Machine-learned estimates follow: all values approximate what the named method would give, and none is a calculation or measurement. Some random noise has been added.

In surrogate DFT-HSE06, the binding energy (positive if they attract) (between neutral defects) associated with the Mg_B–Sc_i pair in h-BN is 6.92 eV.
Based on surrogate DFT-r2SCAN, the dopant segregation energy (positive if the dopant prefers the semiconductor interior to every interface site) for vanadium at an interstitial site at the plane of contact between amorphous La2O3 and Si(001) (remark: an idealized interface; a learned potential made the glass) is estimated at 0.37 eV.
The table lists the surrogate DFT-r2SCAN relaxed work of separation for Sn(100) on NbN(001) with 12.4 atoms/nm² of hydrogen trapped beneath the film (remark: not checked against measurements) as about 0.34 J/m^2.
In surrogate DFT-HSE06, the binding energy Eb for neutral defects (positive = bound) associated with a nearest-neighbor Li_{Ca}–N_{F} pair in CaF2 (No. 225) is 1.45 eV.
Note on Al(111) bonded to MgB-terminated MgB2(10-14) with 1/4 ML of silicon in between (remark: not checked against measurements): film-substrate work of separation (including relaxation, with the impurity remaining on the surface where it is more stable) with surrogate DFT-r2SCAN is 1.5 J/m^2.
Our surrogate DFT-HSE06 estimate of the pair dissociation energy (energy needed to split the neutral pair into isolated neutral defects) for an adsorbed sulfur atom directly beside a single lanthanum atom replacing Te in 1L-MoTe2 is about 2.2 eV.
With exchange and correlation described by surrogate DFT-r2SCAN, the dopant segregation energy for substitutional carbon on the Si site at the interface between Ni3Sn4 and Si(111) (remark: an idealized interface) is -0.4 eV.
Modelling Be on Ge's site next to interstitial Pd in diamond-cubic Ge (Fd-3m) with surrogate DFT-HSE06, one finds that the complex binding energy (positive means attraction) for neutral defects is about 1.7 eV.
What does surrogate DFT-r2SCAN give for the interface segregation energy (lowest-energy interface site minus semiconductor bulk site) of substitutional carbon in the interfacial region of ZrW2 (relaxed from COD 1540828)/Si(001) (remark: an idealized interface)? -1.09 eV.
Property: relaxed work of separation (impurity left on the energetically preferred surface); system: Cd(0001) on LiNbO3(11-20) with boron at 3.7 atoms per nm² between them (remark: this method failed a lab check: a work of adhesion's change between two substrates); surrogate r2SCAN+rVV10 value: 0.44 J/m^2.
This section concerns Pd(001) on Y2O3(110) with carbon at 0.80 monolayer coverage between them (remark: this method failed a lab check: a work of adhesion's change between two substrates), whose work of adhesion (energy per area to part the interface into relaxed surfaces, leaving the impurity where the energy is lower) in surrogate r2SCAN+rVV10 is about 1.74 J/m^2.
For an extra lithium atom between lattice sites at the interface of amorphous Hf2La2O7 on Si(001) (remark: an idealized interface; a learned potential made the glass), the best-site segregation energy at the surrogate DFT-r2SCAN level of theory is -1.92 eV.
With surrogate DFT-HSE06, the Eb (> 0 is attractive) for neutral pair from neutral constituents for Br on O's site next to Cl on O's site in wurtzite ZnO (P63mc) is -0.58 eV.
For the pairing energy (neutral defects, energy cost of separating the pair) of a complex of a substitutional bromine impurity at the oxygen site and a vanadium interstitial defect in cuprite Cu2O, surrogate DFT-HSE06 yields -0.45 eV.
Surrogate r2SCAN+rVV10 | the Pd(001)-on-baddeleyite-structured HfO2(111) interface carrying a sheet density of 9.2e14 nitrogen atoms per cm² (remark: this method failed a lab check: a work of adhesion's change between two substrates) | work of separation | 0.34 J/m^2
The pairing energy (neutral defects, energy cost of separating the pair) that surrogate DFT-HSE06 assigns to the $\mathrm{V_{Si}}$-$\mathrm{Co_{i}}$ associate in orthorhombic Si$_{2}$N$_{2}$O (Cmc2$_{1}$) is about 10.1 eV.
Result for substitutional beryllium at the buried interface of NbN-covered Si(001) (remark: an idealized interface), surrogate DFT-r2SCAN level, dopant segregation energy (positive if the dopant prefers the semiconductor interior to every interface site): about -1.6 eV.
The surrogate DFT-HSE06 value of the binding energy E_b for neutral pair from neutral constituents (energy released on pairing) for the niobium–lanthanum complex (Nb_Cu–La_Cu) in Cu2O (Pn-3m) is 1.2 eV.
